amorphous Se49Si40Y11 oxide was studied in ML-HSE06 (remark: a learned potential made the glass), where its predicted gap with tail states equals 4.8 eV.
amorphous As12Si4Se43Te41 was studied in ML-r2SCAN+D3 (remark: a learned potential made the glass), where its predicted band gap excluding tail states equals 1.2 eV.
glassy lanthanum magnesium strontium oxynitride (La$_{0.41}$Mg$_{0.34}$Sr$_{0.25}$O$_{0.847}$N$_{0.239}$) was studied in ML-HSE06 (remark: a learned potential made the glass), where its predicted gap with tail states equals 3.0 eV.
Within ML-r2SCAN, glassy silicon tantalum oxynitride (Si$_{0.81}$Ta$_{0.19}$O$_{1.447}$N$_{0.432}$) (remark: a learned potential made the glass) is found to have a predicted gap with tail states of 2.5 eV.